| Crystal | Functional | Interface energy [J/m²] |
|---|---|---|
| YB₁₂ deposited on ZnO(0001̄) | ML-r2SCAN | -1.76 |
| EuSi₂ deposited on Ge(110) | ML-r2SCAN | 0.11 |